At the ML-r2SCAN+rVV10 level, Rb₃I₂Cl in P3̄m1 shows a hole mass of 3.3 m_e.
At the ML-r2SCAN level, Hg₂Zn₄TeSe₄I₅ in C2/m shows a hole mass of 1.98 m_e.
According to ML-r2SCAN+rVV10, BiSb₃S₆ in Pmc2₁ has a hole mass of 1.53 m_e.
At the ML-r2SCAN level, Al3MoO6 in P21/m shows a hole mass of 9.9 m_e.
According to ML-r2SCAN+rVV10, ThMg₂Te₄ in Pnma has a hole mass of 0.71 m_e.
At the ML-r2SCAN+U level, FeCSbO₆ in P312 shows a hole mass of 2.69 m_e.
According to ML-r2SCAN+rVV10, InBiCaS₃ in P2₁/m has a hole mass of 0.73 m_e.
According to ML-r2SCAN+rVV10, Se14H21NO in C2/c has a hole mass of 4.6 m_e.